A fitted model's guesses for materials that may not exist (not simulated directly):

ML-r2SCAN with HSE06 band edges gives AlSb(001) with a Pt3Pb overlayer (remark: this method failed a lab check) an electron Schottky barrier of 0.98 eV.